Machine-learning estimates for known or invented materials (not simulated directly)

[ML-r2SCAN] ZnCu (P4/nmm), (001) face: r²SCAN adsorption energy of H = 0.10 eV